## titanium vanadium oxide (TiVO4) [P2/c, #13]
ML-r²SCAN+U and HSE06 results
linear birefringence: 0.170

## Al2Ge2S7 [Imm2, #44]
ML-r²SCAN+rVV10 results
Debye temperature θ_D: 297 K